Task: estimate the ML-r2SCAN result for SMg2 (space group P6/mmm).
Answer: reflectance (λ = 450 nm) 38.6 %

Task: estimate the ML-r2SCAN result for Ga2Re3IrOs6 (space group Cmmm).
Answer: absorptive part of the interband relative permittivity at 5 eV 13.9